These calculated values have been blurred a little, so none is exact.

If approximate r2SCAN+rVV10 with HSE06 band edges is used for the Pm(0001)/AlP(110) interface (remark: this method failed a lab check: a barrier's change between two metals on one substrate; 4f levels left out), the resulting p-type Schottky barrier height is about 1.0 eV.
With the approximate r2SCAN with HSE06 band edges functional, the p-type Schottky barrier height for the NbAu2/6H-SiC(000-1) interface (remark: this method failed its lab check) works out to about 1.1 eV.
Q: What is the approximate r2SCAN with HSE06 band edges p-type Schottky barrier height for the Ni2P/AlGaN2(10-10) interface (remark: this method failed its lab check)? A: 3.00 eV.
For NbCr2 on AlGaAs2(001) (remark: this method failed its lab check), the p-type Schottky barrier height expected from approximate r2SCAN with HSE06 band edges is 1.0 eV.
The hole barrier height for amorphous Lu0.9Ti0.1O1.55/GaN (remark: a learned potential made the glass), according to approximate r2SCAN with hybrid band edges, is about 1.61 eV.
Entry for NbAl3 on AlN(0001) (remark: this method failed its lab check): approximate r2SCAN with HSE06 band edges p-type Schottky barrier height = 2.47 eV.
Going by approximate r2SCAN+rVV10 with HSE06 band edges, the p-type Schottky barrier height for the NbGe2(0001)/AuBr(001) interface (remark: this method failed a lab check: a barrier's change between two metals on one substrate) should be about 1.38 eV.
The approximate r2SCAN with HSE06 band edges prediction for the p-type Schottky barrier height of the α-FeSi2/Si(111) interface, with Ir segregation (remark: this method failed its lab check) is 0.06 eV.
The approximate r2SCAN+rVV10 with HSE06 band edges prediction for the p-type Schottky barrier height of the Cr2AlC(0001)/ScAlN2(100) [wurtzite (11-20)] interface (remark: this method failed a lab check: a barrier's change between two metals on one substrate) is about 3.35 eV.
The approximate r2SCAN+rVV10 with HSE06 band edges number for the p-type Schottky barrier height of Ru(10-11)/monolayer MoSSe (Se side down) (remark: this method failed a lab check: a barrier's change between two contacts, against spectra) is 0.67 eV.
For the Rh2P(100)/LaN(100) interface (remark: this method failed a lab check: a barrier's change between two metals on one substrate), the p-type Schottky barrier height expected from approximate r2SCAN+rVV10 with HSE06 band edges is 1.08 eV.
